{"formula": "PtMo2Ta3 (101) surface", "sg": "P4/mmm, tetragonal", "xc": "ML-DFT (r2SCAN)", "r2SCAN-calculated oxygen adsorption energy ΔE_O [eV]": -2.65}
{"formula": "Ni4Mn (001) surface", "sg": "Fmmm, orthorhombic", "xc": "ML-DFT (r2SCAN)", "r2SCAN-calculated oxygen adsorption energy ΔE_O [eV]": -0.35}
{"formula": "Mn6CrP4 (001) surface", "sg": "Amm2, orthorhombic", "xc": "ML-RPBE", "carbon adsorption energy calculated with the RPBE functional [eV]": 2.03}
{"formula": "Bi2RuCa6 (111) surface", "sg": "P21/c, monoclinic", "xc": "ML-RPBE", "adsorption energy of OH calculated with the RPBE functional [eV]": -2.06}
{"formula": "Na3Ho2In2Ga3Sn5", "sg": "F-43m", "case": "(100) surface", "xc": "an ML model of the study of adsorption in HSE06+D4 (starting from r2SCAN's structures)", "E_ads(S) from HSE06+D4 [eV]": -1.70}
{"formula": "Te2As3SeS9 (100) surface", "sg": "P21/m, monoclinic", "xc": "ML-RPBE", "hydrogen adsorption energy calculated with the RPBE functional [eV]": 0.18}
{"formula": "uranium (U)", "sg": "P63/mmc, hexagonal", "case": "(10-12) facet", "xc": "ML-RPBE", "adsorption energy of CH3 calculated with the RPBE functional [eV]": 0.43}
{"formula": "ZnIr4Sc3 (102) surface", "sg": "P4/mmm, tetragonal", "xc": "ML-RPBE", "adsorption energy of OH calculated with the RPBE functional [eV]": -1.30}
{"formula": "La4SeS2 (10-17) surface", "sg": "R-3m, rhombohedral", "xc": "ML-RPBE", "hydrogen adsorption energy calculated with the RPBE functional [eV]": -0.86}
{"formula": "Ga5PdRh6 (010) surface", "sg": "Cmmm, orthorhombic", "xc": "ML-BEEF-vdW, on RPBE's structures", "ΔE_OOH* (BEEF-vdW) [eV]": 3.56}
{"formula": "Rh9Pt4Ga3In12Ca (001) surface", "sg": "P21/m, monoclinic", "xc": "ML-RPBE", "hydrogen adsorption energy calculated with the RPBE functional [eV]": -0.33}
{"formula": "CsPa3O6", "sg": "P-4", "case": "(110) surface", "xc": "ML-RPBE", "chlorine adsorption energy calculated with the RPBE functional [eV]": -2.49}